crystal & space group & case & theory & remark & transition level above valence band (0/-1) [eV] \\
\hline
Ag₂TeO₄ & Pnnm & vacant O site & ML-DD-RSH-CAM & further charges may be stable & 1.75 \\
ordered SiSe₀.₂₅S₀.₇₅ & P1̄ & Ga substituting for Se & ML-DD-RSH-CAM & further charges may be stable & 0.63 \\
InRh₃S₆ & I4₁/amd & vacant S site & ML-HSE06 hybrid DFT & further charges may be stable & 1.15 \\
MgCO₃ & R3̄c & N substituting for O & ML-HSE06 hybrid DFT & further charges may be stable & 3.51 \\